Estimates for ideal, clean interfaces

According to ML-r2SCAN+rVV10, Pm-3m FeNi3(100) on I41/amd Zr9S2(001) has a work of interfacial separation of 4.2 J/m^2.
At the ML-r2SCAN+rVV10 level, Ti2AlN (0001) [P63/mmc] deposited on YNi2 (100) [Fd-3m] shows a work of interfacial separation of 4.13 J/m^2.
According to ML-r2SCAN+rVV10, PrAlO3 (10-14) [R-3c] deposited on Si (110) [Fd-3m] has a work of interfacial separation of 1.67 J/m^2.
According to ML-r2SCAN+rVV10, Pnma IrSi(011) on F-43m GaP(100) (remark: this method failed a lab check: work of separation) has a work of interfacial separation of 2.04 J/m^2.
At the ML-r2SCAN+rVV10 level, R-3c Ti2O3(0001) on Fm-3m Ag(111) shows a work of interfacial separation of 1.83 J/m^2.
At the ML-r2SCAN+rVV10 level, Fd-3m TiW(100) [bcc (100)] on P4/mcc TaTe4(110) shows a work of interfacial separation of 2.38 J/m^2.
At the ML-r2SCAN+rVV10 level, 6H SiC (0001)B deposited on CaTe (100) [Fm-3m] shows a work of interfacial separation of 1.16 J/m^2.
At the ML-r2SCAN+rVV10 level, P42/mnm Ti2N(110) on P63/mmc MgMoN2(0001) (remark: this method failed a lab check: work of separation) shows a work of interfacial separation of 2.97 J/m^2.
According to ML-r2SCAN+rVV10, R-3c Ni3C(01-12) on P42/nmc Nb4O5(100) has a work of interfacial separation of 3.74 J/m^2.
At the ML-r2SCAN+rVV10 level, HfO2 (110) [Pca21] deposited on AgCoO2 (0001) [P63/mmc] shows a work of interfacial separation of 1.26 J/m^2.
According to ML-r2SCAN+rVV10, Re (10-11) [P63/mmc] deposited on Rh (111) [Fm-3m] has a work of interfacial separation of 5.65 J/m^2.
At the ML-r2SCAN+rVV10 level, HoRh (110) [Pm-3m] deposited on MoP2 (111) [Cmc21] shows a work of interfacial separation of 3.06 J/m^2.